* Au3InSr4 (Pmm2): ML-r2SCAN density 7.1 g/cm³
* Ba4Bi3O21Ru3Sr3 (P-4m2): ML-r2SCAN density 7.0 g/cm³
* F13Fe7K5O3 (P1): ML-r²SCAN+U density 3.8 g/cm³
* Cu4S6Y3 (P4/m): ML-r²SCAN+rVV10 density 5.0 g/cm³
* Co4Nb3Zn (Im-3m): ML-r2SCAN density 8.8 g/cm³
* NbFe6P6 (Immm): ML-r2SCAN density 6.3 g/cm³
* ClTeV (Pmmn): ML-r²SCAN+rVV10 density 4.8 g/cm³
* Na2AgGa2 (R-3m): ML-r2SCAN density 4.4 g/cm³
* F4NaTl (P63mc): ML-r²SCAN+rVV10 density 6.2 g/cm³
* Y2RhPt3Al4 (P-4m2): ML-r2SCAN density 9.0 g/cm³
* BiCd2O6Sb (R3): ML-r2SCAN density 7.9 g/cm³
* O9P3Sb (Cc): ML-r2SCAN density 3.3 g/cm³
* CsNaS (F-43m): ML-r²SCAN+rVV10 density 3.4 g/cm³
* cubic sodium magnesium hydride: ML-r2SCAN density 1.5 g/cm³
* YMnB4 (Pbam): ML-r2SCAN density 5.3 g/cm³
* Na2Sb4O7 (C2/c): ML-r2SCAN density 4.6 g/cm³